Estimated by a model fitted to DFT

estimated r2SCAN+rVV10 run on P-6m2 WC(10-11) on Pm-3m LaPd3(100) finished: work of separation = 3.7 J/m²
estimated r2SCAN+rVV10 run on Fm-3m MgO(100) on P212121 KAs(001) finished: work of separation = 0.3 J/m²
estimated r2SCAN+rVV10 run on P63mc CdS(10-10) on Fd-3m ZnAl2S4(111) finished: work of separation = 1 J/m²
estimated r2SCAN+rVV10 run on Fm-3m K2Te(110) on Pa-3 MgTe2(110) finished: work of separation = 0.42 J/m²
estimated r2SCAN+rVV10 run on cubic Laves phase PrPt2 (110) covered by bcc tungsten (110) finished: work of separation = 4.09 J/m²
estimated r2SCAN+rVV10 run on monoclinic Ga4GeO8 (20-1) covered by cubic LaMg2 (111) (remark: this method failed a lab check: work of separation) finished: work of separation = 1.33 J/m²
estimated r2SCAN+rVV10 run on monoclinic zinc diarsenide (100) covered by tetragonal indium bismuthide (001) (remark: this method failed a lab check: work of separation) finished: work of separation = 0.46 J/m²
estimated r2SCAN+rVV10 run on cubic yttrium dodecaboride (111) covered by L12 NbIr3 (100) finished: work of separation = 5.89 J/m²
estimated r2SCAN+rVV10 run on tetragonal silver aluminum sulfide (110) covered by bcc tungsten (100) (remark: this method failed a lab check: work of separation) finished: work of separation = 2.73 J/m²
estimated r2SCAN+rVV10 run on cubic Mo3Ga (111) covered by orthorhombic palladium monogermanide (011) finished: work of separation = 3.69 J/m²
estimated r2SCAN+rVV10 run on trigonal tantalum hemicarbide (01-11) covered by C15 ZrW2 (100) finished: work of separation = 4.45 J/m²
estimated r2SCAN+rVV10 run on P63/mmc Mg(10-11) on R-3m RbSmS2(10-14) (remark: this method failed a lab check: work of separation) finished: work of separation = 0.75 J/m²
estimated r2SCAN+rVV10 run on orthorhombic strontium hydride (001) covered by fcc palladium (111) (remark: this method failed a lab check: work of separation) finished: work of separation = 2.12 J/m²
estimated r2SCAN+rVV10 run on trigonal Li2CeP2 (0001) covered by cubic titanium nickel tin (110) finished: work of separation = 1.32 J/m²
estimated r2SCAN+rVV10 run on rock-salt lutetium nitride (100) covered by rhombohedral barium hexafluorogermanate (01-12) finished: work of separation = 0.92 J/m²
estimated r2SCAN+rVV10 run on hexagonal AuSn (10-11) covered by B27-TiB (001) finished: work of separation = 3.08 J/m²
estimated r2SCAN+rVV10 run on Pm-3n V3Sn(110) on Pm-3m Ti3AlC(100) finished: work of separation = 4.37 J/m²
estimated r2SCAN+rVV10 run on cubic zinc sulfide (110) covered by rhombohedral lanthanum aluminate (0001) finished: work of separation = 0.85 J/m²
estimated r2SCAN+rVV10 run on rhombohedral RbTmO2 (0001) covered by orthorhombic strontium hafnate (001) finished: work of separation = 0.28 J/m²
estimated r2SCAN+rVV10 run on orthorhombic barium bromide (001) covered by hexagonal titanium diboride (10-11) (remark: this method failed a lab check: work of separation) finished: work of separation = 0.7 J/m²
estimated r2SCAN+rVV10 run on orthorhombic indium oxyfluoride (011) covered by β′-TaRu (110) (remark: this method failed a lab check: work of separation) finished: work of separation = 2.85 J/m²
estimated r2SCAN+rVV10 run on osmium (0001)/calcium molybdate (112) interface (remark: this method failed a lab check: a work of adhesion's change between two substrates) finished: work of separation = 0.96 J/m²
estimated r2SCAN+rVV10 run on fergusonite neodymium niobate (010) covered by fcc rhodium (111) (remark: this method failed a lab check: work of separation) finished: work of separation = 1.24 J/m²
estimated r2SCAN+rVV10 run on P63/mcm Zr5Al3C(10-11) on Immm CsO(011) (remark: this method failed a lab check: work of separation) finished: work of separation = 0.81 J/m²
estimated r2SCAN+rVV10 run on monoclinic bismuth disulfide (10-1) covered by fcc gold (110) (remark: this method failed a lab check: work of separation) finished: work of separation = 1.19 J/m²
estimated r2SCAN+rVV10 run on hexagonal palladium monotelluride (10-11) covered by cubic BaNbO3 (100) finished: work of separation = 1.31 J/m²
estimated r2SCAN+rVV10 run on hexagonal tantalum disilicide (10-10) covered by cubic SrTl (110) finished: work of separation = 1.91 J/m²
estimated r2SCAN+rVV10 run on cubic cadmium sulfide (111)A covered by orthorhombic barium bromide (001) finished: work of separation = 0.47 J/m²
estimated r2SCAN+rVV10 run on β-CdUO4 (010) covered by rhombohedral aluminum fluoride (01-12) finished: work of separation = 0.44 J/m²
estimated r2SCAN+rVV10 run on Co(0001) on PbO(001) (litharge structure) (remark: this method failed a lab check: a work of adhesion's change between two substrates) finished: work of separation = 1.04 J/m²
estimated r2SCAN+rVV10 run on trigonal tellurium (10-10) covered by cubic TiRu (110) (remark: this method failed a lab check: work of separation) finished: work of separation = 2.64 J/m²
estimated r2SCAN+rVV10 run on cubic trimolybdenum silicide (110) covered by trigonal silicon ditelluride (0001) finished: work of separation = 3.11 J/m²